# Values estimated by a neural network for real and hypothetical materials (not simulated directly)

Crystal	Space group	Case	Functional	Remark	Result
IrYBiO6	R3	-	ML-HSE06 hybrid DFT	-	estimated energy band gap 1.11 eV
PdS2 monolayer in contact with Co(10-10)	-	-	ML-r2SCAN+rVV10	-	unrelaxed work of adhesion 2.86 J/m^2
a-Si28.6La6.7O59.5N5.2	-	-	an ML model of a learned potential	-	density (d) 3.12 g cm⁻³
Cs2ZnO2	I4/mmm	(310) surface	ML-r2SCAN+rVV10	-	γ_surf 0.33 J/m^2
SnZn2As2Se	I-4m2	neutral v_{As}, at the As-rich extreme	ML-r2SCAN+rVV10	-	energy of formation 2.19 eV
MgTi2Te8Pd5(1 0 1) surface	I41/amd	-	ML-r2SCAN meta-GGA	-	γ_surf 0.41 J/m^2
BaLi2SiS4	I-42m	-	ML-r2SCAN, without spin-orbit coupling, over all directions	-	effective mass of electrons 0.46 m_0
junction between In0.125Al0.875As0.5P0.5 and Ga0.875In0.125P on a (001) GaAs substrate	-	-	ML-HSE06 + spin-orbit coupling	this method failed a lab check	ΔE_c (second layer relative to the first layer) 0.13 eV
SrH2(001) [Pnma]/MoTe2(0001) [P63/mmc] junction	-	-	ML-r2SCAN+rVV10 with HSE06 band edges	-	ΔE_v (film relative to the substrate) -0.15 eV
Ba4P2Te	P-1	-	ML-r2SCAN+rVV10	-	B_0 28.7 GPa
Re(0001) on top of SnO2(101) (rutile type)	-	-	ML-r2SCAN+rVV10	this method failed a lab check	ideal work of separation (W_sep) 2.68 J/m^2
Fm-3m Rh(100) on P42/ncm AuI(001)	-	-	ML-r2SCAN+rVV10 with HSE06 band edges	this method failed a lab check	φ_Bn 1.61 eV
Nb2CN	P63/mmc	C and N on each other's sites, charge: 0	ML-r2SCAN meta-GGA	-	energy cost of swapping two nearby atoms 0.03 eV
Rb2B4P3O5F11	C2221	-	ML-HSE06 hybrid DFT	-	estimated energy band gap 6.10 eV
TaN(10-11) [P-62m]/CoAsS(010) [Pca21]	-	-	ML-r2SCAN+rVV10 with HSE06 band edges	this method failed a lab check	φ_Bn 0.65 eV
junction between KNbO3 and SrHfO3 on a (001) Ba0.5Sr0.5ZrO3 substrate	-	-	an ML model of a dielectric-dependent hybrid + spin-orbit coupling	this method failed a lab check	ΔE_c (second layer relative to the first layer) 2.98 eV